# Surrogate-model predictions (not calculations)

Crystal	Space group	System	Theory	Remark	Result
SrLa2(Te3O8)(TeO3)2	C2/c, #15	300 K	ML-r2SCAN meta-GGA	-	median speed (heat carriers) 1.96 km/s
Mg5Hg2Ga	I4/mcm	-	ML-r2SCAN meta-GGA	-	permittivity at 633 nm (ε1) -28.5
P6/mmm YCu5(0001)/Pmn21 Cu2HgSiS4(010)	-	-	ML-r2SCAN+rVV10 with HSE06 band edges	this method failed a lab check	hole barrier 1.06 eV
BaCa5Zn6	Cmmm, #65	-	ML-r2SCAN meta-GGA	-	colour CIELAB (L*) 80.5